Estimated by a model fitted to DFT

| Compound | Theory | Remark | Ideal work of separation (W_sep) [J/m^2] |
|---|---|---|---|
| P-3m1 BaMg2P2(0001) on R-3m Sb2Te3(0001) | estimated r2SCAN+rVV10 | - | 0.6 |
| P63/mmc Co(0001) on I4/mmm Li2CN2(100) | estimated r2SCAN+rVV10 | this method failed a lab check: work of separation | 0.6 |
| film of fcc cobalt(100) on RbErS2(10-11) | estimated r2SCAN+rVV10 | this method failed a lab check: work of separation | 1.1 |
| film of YZn(100) on LuPd(100) | estimated r2SCAN+rVV10 | - | 3.5 |
| film of yttrium diboride (10-11) on tungsten ditelluride (001) | estimated r2SCAN+rVV10 | - | 1 |
| film of tin(100) on lithium bromide (100) | estimated r2SCAN+rVV10 | this method failed a lab check: work of separation | 0.3 |
| film of ruthenium disulfide (100) on Bi2TeO6(010) | estimated r2SCAN+rVV10 | - | 1.6 |
| P42/mnm CoGa3(100) on P63/mmc CuS(0001) | estimated r2SCAN+rVV10 | - | 1.5 |
| film of Gd2BiO2(001) on LaRh(010) | estimated r2SCAN+rVV10 | - | 1.8 |
| film of Co2MnSi(111) on tantalum digermanide (10-10) | estimated r2SCAN+rVV10 | - | 4.1 |
| film of yttrium antimonide (100) on Bi2OS2(001) | estimated r2SCAN+rVV10 | this method failed a lab check: work of separation | 0.7 |
| F-43m ZnSe(110) on Pm-3m RbAu(110) | estimated r2SCAN+rVV10 | - | 0.6 |